Estimates, from a fitted model

# room-temperature ML-estimated Young's modulus for Ta0.1V0.9C
value = '371 GPa'